These calculated values have been blurred a little, so none is exact

approximate HSE06 hybrid DFT gives C on O's site next to interstitial H in HfO2 (Pca21) a binding energy Eb for C_O (q = -2) + H_i (q = -1) ⇌ (C_O–H_i) (q = -3) (isolated defects minus complex) of 0.16 eV.
approximate HSE06 hybrid DFT predicts that the (N_C–P_C) defect complex in 4H-SiC has a binding energy Eb for EF at midgap (isolated defects minus complex) of -0.78 eV.
approximate HSE06 hybrid DFT gives the (Mg_Si–Na_i) defect complex in α-quartz SiO2 (P3_221) (remark: the host may rearrange around Mg_Si(0)) a binding energy Eb for neutral pair from neutral constituents (isolated defects minus complex) of 6.58 eV.
approximate HSE06 hybrid DFT predicts that the (F_N–F_N) defect complex in wurtzite GaN has a binding energy Eb for neutral pair from neutral constituents (isolated defects minus complex) of 1.67 eV.
approximate HSE06 hybrid DFT gives the (B_Ga–V_Ga) defect complex in zinc-blende GaAs (remark: B_Ga–v_Ga can rearrange into a lower defect; v_Ga can rearrange into a lower defect) a binding energy Eb for B_Ga (q = 0) + V_Ga (q = -1) ⇌ (B_Ga–V_Ga) (q = -1) (isolated defects minus complex) of -0.03 eV.
approximate HSE06 hybrid DFT predicts that the (F_O–H_i) defect complex in monoclinic ZrO2 has a binding energy Eb for EF at the CBM (isolated defects minus complex) of 0.28 eV.